Machine-learning estimates, not calculations

P6422 TaSi2(10-11) on Cmcm Y3Ge4(001); ML-predicted r2SCAN+rVV10; interface separation energy 2.32 J/m^2
TaN(10-10) (P-6m2)/tetragonal Hf5Te4(110) interface; ML-predicted r2SCAN+rVV10; interface separation energy 1.54 J/m^2
fcc Th(111)/hcp Er(0001) interface; ML-predicted r2SCAN+rVV10; interface separation energy 2.5 J/m^2
P63/mmc Tl(10-11) on Pmc21 ScAlN2(010) [wurtzite (10-10)]; ML-predicted r2SCAN+rVV10 (remark: this method failed a lab check: work of separation); interface separation energy 1.11 J/m^2